At the ML-DFT-r2SCAN level, RbZn(CuSeO3)2Br (space group P2/c) shows an E_form of -1.1 eV atom⁻¹.